Surrogate-model predictions

Si on N's site next to interstitial F in wurtzite GaN in P63mc was studied in ML-estimated DFT-HSE06 (remark: shallow levels aren't counted), where its charge-state transition level (4+/2+) referenced to the VBM equals 0.52 eV. Ti on Hf's site next to interstitial Cu in monoclinic HfO2 in P21/c was studied in estimated DFT-HSE06 (remark: shallow levels aren't counted), where its charge-state transition level (2-/3-) referenced to the VBM equals 5.66 eV. Within estimated DFT-HSE06, the gallium-cobalt pair (Ga_Zr–Co_i) in monoclinic ZrO2 (remark: shallow levels aren't counted) is found to have a charge-state transition level (0/-) referenced to the VBM of 4.14 eV. The carbon-nitrogen pair (C_In–N_O) in cubic In2O3 was studied in ML-predicted DFT-HSE06 (remark: shallow levels aren't counted), where its charge-state transition level (3+/2+) referenced to the VBM equals 1.71 eV. Within estimated DFT-HSE06, W on Ga's site next to a vacancy of Ga in beta-Ga2O3 in C2/m (remark: shallow levels aren't counted) is found to have a charge-state transition level (+/0) referenced to the VBM of 1.28 eV. The iron-sulfur pair (Fe_Al–S_N) in wurtzite AlN was studied in ML-DFT-HSE06 (remark: shallow levels aren't counted), where its charge-state transition level (+/0) referenced to the VBM equals 2.45 eV. Mn on Ga's site next to Sn on Zn's site in InGaZnO4 in P2/m (an ordered alloy) was studied in surrogate DFT-HSE06 (remark: shallow levels aren't counted), where its charge-state transition level (2+/+) referenced to the VBM equals 2.98 eV. Within ML-predicted DFT-HSE06, the gallium-nickel pair (Ga_As–Ni_i) in cubic GaAs (remark: shallow levels aren't counted) is found to have a charge-state transition level (-/2-) referenced to the VBM of 0.97 eV.